Surrogate-model predictions

Q: What does ML-estimated HSE06 give for Ti at a Si site paired with Zn in place of one C atom in 3C-SiC (remark: shallow levels aren't counted)?
A: The +1/0 ionization level above the VBM is 0.61 eV.

Task: estimate the ML-predicted HSE06 result for substitutional boron on the zirconium sublattice beside substitutional silver on the zirconium sublattice in HfZrO4 [Pc] (an ordered alloy) (remark: shallow levels aren't counted).
Answer: transition level above valence band (0/-1) 1.01 eV

Task: estimate the ML-estimated HSE06 result for C at an interstitial site directly beside N on the O sublattice in theta-Al2O3 (remark: shallow levels aren't counted).
Answer: transition level for -1/-3 relative to the VBM 5.91 eV

Q: What does ML-HSE06 give for the Mo_Hf-Co_i pair in monoclinic HfO2 [P21/c] (remark: shallow levels aren't counted)?
A: The transition level above valence band (+2/+1) is 2.96 eV.